Neural-network predictions for materials that may not exist (not first-principles results).

formula	symmetry	system	theory	result
Li6TiCrRu4O15	P3m1	-	ML-r²SCANh	energy gain of the FM state over the most stable alternative spin configuration -54 meV per magnetic atom
Fr4Zn3F10	Cmce	(001) surface, from the bulk band edges	ML-HSE06	electron affinity (EA) 0.93 eV